# Properties predicted by machine learning for known or invented materials (not calculations)

ML-r²SCAN run on tetragonal Ga3 La2 Sn1 Te4 (P-4m2, tetragonal) finished: elastic constant (C66) = 22.8 GPa
ML-r²SCAN run on Ca2Ni2Si2B (C2/m) finished: daylight through a 10 nm film = 35.1 %
ML-r2SCAN+U run on trigonal Ir1 La1 Ni1 O6 (P312, trigonal) finished: distance to the next valence band of its spin = 0.032 eV
ML-r2SCAN+rVV10 with HSE06 band edges run on SrY2O4(001)/BeTe(110) finished: conduction offset (film less substrate) = 0.16 eV